Estimates, from a fitted model

For each compound: ML-estimated fundamental band gap [eV]; ML-estimated volume per atom [Å³]; ML-estimated melting point T_m [K]
I4/m K0.056Li0.744Fe1.6Se2: 0.62 20.1 1098
K2PdSe2: 1.5 27.1 1018
Cu1.99Cd0.1Zn0.93Sn0.99Se4: 1.0 23.1 1113
K0.08Rb1.92CdSiS4: 3.4 27.6 1151
K2RuO3: 0.68 16.46 1157
CsEr2Ag3S5: 2.4 23.5 1377
Sr3Zn6As4Sb2: 0.41 23.9 1382
Ta0.25Nb0.75Cu3Se4: 2.2 22.2 1355
KNb(SO4)2: 3.8 14.62 964
TlSmSe3: 1.2 27.7 1164
CaV0.2Ti1.8O5: 2.8 11.79 1819
RbPrS2O6: 5.6 15.87 1067
Sr2NiWSe6: 0.68 23.7 1303
CaPd(ClO3)4: 2.7 15.18 501
Bi2Te1.2S1.8: 0.27 28.9 970
Fm-3m Mg2Zn0.94Co0.06MnO4: 3.6 10.17 1995